Approximate values: calculated results with some random noise added.

We report the approximate DFT-HSE06 energy on the substitutional site in the interior of Si relative to the main interface site for the Si₀.₅Ge₀.₅/Si(001) heterojunction with Be on an interfacial Ge or Si site (1.69×10¹⁴ per cm²) (remark: the alloy is an ordered stand-in) as about 0.58 eV.
We report the approximate DFT-r2SCAN site-energy difference ΔE (Al₀.₂₅Ga₀.₇₅As interior − GaAs interior) for Be substituting for Al or Ga at the Al₀.₂₅Ga₀.₇₅As/GaAs(001) interface (1.56×10¹⁴ per cm²) as about 0.1 eV.
Turning to Ta₃N₅(023) [Cmcm] on a Bi₂O₂Se(101) [I4/mmm] substrate, the approximate r²SCAN+rVV10 with HSE06 band edges valence-band offset (Ta₃N₅ minus Bi₂O₂Se) amounts to -0.81 eV.
If you need the valence-band offset (RuIn₃ minus ScN) for P42/mnm RuIn3(001) on Fm-3m ScN(100), approximate r²SCAN+rVV10 with HSE06 band edges gives 0.51 eV.
We report the approximate DFT-r2SCAN interfacial segregation energy relative to bulk Si₀.₇₅Ge₀.₂₅ for the Si₀.₇₅Ge₀.₂₅/Si(110) heterojunction with Mg on an interfacial Ge or Si site (1.19×10¹⁴ per cm²) (remark: another sort of site lies lower; the alloy is an ordered stand-in) as about 0.05 eV.
For Crᵢ-Au_Si in diamond cubic Si (Fd-3m), the donor level (+1/0) below Ec expected from approximate DFT-HSE06 is about 1.69 eV.
When Si in place of Al or Ga at the interface of Al0.25Ga0.75As on GaAs(001) (1.56×10¹⁴ per cm²) is treated with approximate DFT-r2SCAN, the interfacial segregation energy relative to bulk GaAs is about 0.01 eV.
The predicted donor level (+1/0) below Ec for Si_C-Si_C in C (Fd-3m), using approximate DFT-HSE06, is 4.92 eV.
For reference, the approximate DFT-HSE06 double acceptor level (−1/−2) above Ev for Ti_Hf-N_O in zircon-type HfSiO₄ is about 5.42 eV.
The transition level (+5/+3) above Ev for Ga_Hf-C_O in HfZrO₄ (Pc, an ordered alloy) (remark: the host may rearrange around C_O–Ga_Hf(+5); C_O–Ga_Hf(+5) may not be converged), according to approximate DFT-r2SCAN, is 1.90 eV.
As for As_N-Al_Ga in wurtzite GaN (P6₃mc), the association energy (> 0 is attractive) for neutral pair from neutral constituents with approximate DFT-HSE06 comes out at -0.44 eV.
